CsAlO₂ (Cmce), cesium diffusion via vacancies, ion charge: 2, path: the easiest by ML-r²SCAN+U on a learned potential's paths -> migration barrier 0.63 eV
YbMg₉Sn₃Ir₂ (Cmcm), magnesium hopping between interstitial positions, path: the easiest by ML-r²SCAN on a learned potential's paths -> migration barrier 0.34 eV
Tl₂Cu₂TiS₄ (P4₂/mcm), thallium diffusion via vacancies, ion charge: 1, path: the easiest by ML-HSE06 on a learned potential's paths -> migration barrier 0.50 eV
ScGaAl₂S₆ (C2/c), aluminum diffusion via vacancies, ion charge: 1, path: the easiest by ML-r²SCAN on a learned potential's paths -> migration barrier 1.02 eV
Mg₆Pt₅Ga (Immm), platinum diffusion via vacancies, path: the easiest by ML-r²SCAN on a learned potential's paths -> migration barrier 1.70 eV
ZnAs₂ (P4₃2₁2), zinc diffusion via vacancies, ion charge: 2, path: the easiest by ML-HSE06 on a learned potential's paths -> migration barrier 1.11 eV
Sr₃Ga₂Sb₄ (C2/c), strontium diffusion via vacancies, ion charge: 2, path: the easiest by ML-HSE06 on a learned potential's paths -> migration barrier 0.94 eV
Ti2Cr3Co (R-3m), Cr migration by the interstitial mechanism, path: the easiest by ML-r²SCAN on a learned potential's paths -> migration barrier 0.42 eV
Lu₃ScTa₄O₁₆ (C2/c), oxygen diffusion via vacancies, ion charge: -2, path: the easiest by ML-r²SCAN on a learned potential's paths -> migration barrier 0.83 eV
WFeO₃ (R32), oxygen diffusion via vacancies, ion charge: -2, path: the easiest by ML-HSE06 on a learned potential's paths -> migration barrier 1.16 eV
Na₂TiMnIn₅S₁₂ (P2/m), manganese hopping between interstitial positions, path: the easiest by ML-r²SCAN+rVV10 on a learned potential's paths -> migration barrier 0.96 eV
ZrTe₃ (P2₁/m), tellurium diffusion via vacancies, path: the easiest by ML-HSE06 on a learned potential's paths -> migration barrier 1.00 eV
Ba3Yb2O6 (I4/mmm), O migration by the interstitial mechanism, charge: -2, path: the easiest by ML-r²SCAN on a learned potential's paths -> migration barrier 1.27 eV
LiSn3Te4 (Pm-3m), Sn migration by the vacancy mechanism, charge: 2, path: the easiest by ML-r²SCAN+rVV10 on a learned potential's paths -> migration barrier 1.01 eV
ordered In₀.₅Ga₀.₅Sb (P4̄m2), indium diffusion via vacancies, ion charge: 3, path: the easiest by ML-HSE06 on a learned potential's paths -> migration barrier 1.54 eV
Y₆Al₂FeSn₂C₄ (P31m), carbon hopping between interstitial positions, path: the easiest by ML-r²SCAN on a learned potential's paths -> migration barrier 1.08 eV
ReGe2 (P4/mmm), Ge migration by the interstitial mechanism, path: the easiest by ML-r²SCAN on a learned potential's paths -> migration barrier 0.37 eV
Pb₄HfTi₃O₁₂ (I4mm), lead diffusion via vacancies, ion charge: 2, path: the easiest by ML-r²SCAN on a learned potential's paths -> migration barrier 2.87 eV
Ga2SnO3 (C2/m), O migration by the vacancy mechanism, path: the easiest by ML-r²SCAN on a learned potential's paths -> migration barrier 1.17 eV
Sc3GaAs4 (P-43m), Sc migration by the vacancy mechanism, charge: 3, path: the easiest by ML-HSE06 on a learned potential's paths -> migration barrier 0.81 eV
LaSiC₆ (P1̄), carbon diffusion via vacancies, path: the easiest by ML-r²SCAN on a learned potential's paths -> migration barrier 1.21 eV
Sr2CdSb2 (Ibam), Cd migration by the interstitial mechanism, charge: 2, path: the easiest by ML-HSE06 on a learned potential's paths -> migration barrier 0.58 eV
BaO (Pbcm), barium diffusion via vacancies, ion charge: 2, path: the easiest by ML-HSE06 on a learned potential's paths -> migration barrier 0.92 eV
Ti₃Se₄ (Fd3̄m), selenium diffusion via vacancies, path: the easiest by ML-r²SCAN on a learned potential's paths -> migration barrier 1.22 eV